Predictions of a model fitted to DFT for materials that may not exist (not simulated directly)

When amorphous In48Zn37Al15 oxide is calculated with ML-r²SCAN (remark: a learned potential made the glass), the zero-frequency dielectric constant is 14. We ran ML-r²SCAN on amorphous P62H23Si9N6 at 2.343 g/cm³ (remark: a learned potential made the glass) and found that its zero-frequency dielectric constant is 13. When amorphous SiCaOxNy (Si:Ca = 80:20, O:N = 84:16) is calculated with ML-r²SCAN (remark: a learned potential made the glass), the zero-frequency dielectric constant is 6.5. We ran ML-r²SCAN on amorphous Hf37Al31La27Ta5 oxynitride with 50% N (remark: a learned potential made the glass) and found that its zero-frequency dielectric constant is 21. When amorphous Zr95Si5 oxide is calculated with ML-r²SCAN (remark: a learned potential made the glass), the zero-frequency dielectric constant is 23. When amorphous Ca0.39Si0.36Mg0.25O1.36 is calculated with ML-r²SCAN (remark: a learned potential made the glass), the zero-frequency dielectric constant is 9. When amorphous Zr0.48Hf0.42Ba0.1O1.9 is calculated with ML-r²SCAN (remark: a learned potential made the glass), the zero-frequency dielectric constant is 20. When amorphous Ta76Si15Sr9 oxide is calculated with ML-r²SCAN (remark: a learned potential made the glass), the zero-frequency dielectric constant is 15. We ran ML-r²SCAN on amorphous Bi0.85Ta0.11La0.04O1.61 (remark: a learned potential made the glass) and found that its zero-frequency dielectric constant is 27. We ran ML-r²SCAN on amorphous La0.62Zn0.38O1.31 (remark: a learned potential made the glass) and found that its zero-frequency dielectric constant is 22. We ran ML-r²SCAN on amorphous C-Si-H (33 at.% Si and 5 at.% H, balance C, 2.712 g/cm3) (remark: a learned potential made the glass) and found that its zero-frequency dielectric constant is 14. We ran ML-r²SCAN on amorphous In0.03Ge0.32Te0.25Se0.4 (remark: a learned potential made the glass) and found that its zero-frequency dielectric constant is 15. When amorphous Al0.6Ti0.15Hf0.16Y0.09O1.655 is calculated with ML-r²SCAN (remark: a learned potential made the glass), the zero-frequency dielectric constant is 14. When amorphous Zn46Ga25Sn17Si12 oxide is calculated with ML-r²SCAN (remark: a learned potential made the glass), the zero-frequency dielectric constant is 12. When amorphous Si87Ta13 oxide is calculated with ML-r²SCAN (remark: a learned potential made the glass), the zero-frequency dielectric constant is 4.7. When amorphous Al25Se75 is calculated with ML-r²SCAN (remark: a learned potential made the glass), the zero-frequency dielectric constant is 9. When amorphous As0.07Te0.2Se0.73 is calculated with ML-r²SCAN (remark: a learned potential made the glass), the zero-frequency dielectric constant is 14. When amorphous Ge34Y33Nb23La10 oxide is calculated with ML-r²SCAN (remark: a learned potential made the glass), the zero-frequency dielectric constant is 16. We ran ML-r²SCAN on amorphous La0.67P0.18Hf0.15O1.755 (remark: a learned potential made the glass) and found that its zero-frequency dielectric constant is 20. When amorphous Ge0.32As0.13Sb0.13Te0.42 is calculated with ML-r²SCAN (remark: a learned potential made the glass), the zero-frequency dielectric constant is 31. When amorphous La36Ta32Zr32 oxide is calculated with ML-r²SCAN (remark: a learned potential made the glass), the zero-frequency dielectric constant is 22. We ran ML-r²SCAN on amorphous P40Ta34Zr26 oxide (remark: a learned potential made the glass) and found that its zero-frequency dielectric constant is 12. We ran ML-r²SCAN on amorphous Ta0.59Nb0.23Ga0.09Zr0.09O2.365 (remark: a learned potential made the glass) and found that its zero-frequency dielectric constant is 19. We ran ML-r²SCAN on amorphous Hf0.82Al0.14Nb0.04O1.95 (remark: a learned potential made the glass) and found that its zero-frequency dielectric constant is 18. When amorphous Ge24In26Te50 is calculated with ML-r²SCAN (remark: a learned potential made the glass), the zero-frequency dielectric constant is 26. When amorphous SiTaYOxNy (Si:Ta:Y = 80:11:9, O:N = 18:82) is calculated with ML-r²SCAN (remark: a learned potential made the glass), the zero-frequency dielectric constant is 11. When amorphous Al81Ge11Ga8 oxide is calculated with ML-r²SCAN (remark: a learned potential made the glass), the zero-frequency dielectric constant is 9. We ran ML-r²SCAN on amorphous Te68La21Si11 oxide (remark: a learned potential made the glass) and found that its zero-frequency dielectric constant is 18. When amorphous As0.06P0.13Se0.81 is calculated with ML-r²SCAN (remark: a learned potential made the glass), the zero-frequency dielectric constant is 10. We ran ML-r²SCAN on amorphous Mg0.86La0.14O1.07 (remark: a learned potential made the glass) and found that its zero-frequency dielectric constant is 13. We ran ML-r²SCAN on amorphous La0.5Ta0.39Zr0.06Te0.05O1.945 (remark: a learned potential made the glass) and found that its zero-frequency dielectric constant is 21. We ran ML-r²SCAN on amorphous HfYOxNy (Hf:Y = 86:14, O:N = 94:6) (remark: a learned potential made the glass) and found that its zero-frequency dielectric constant is 20.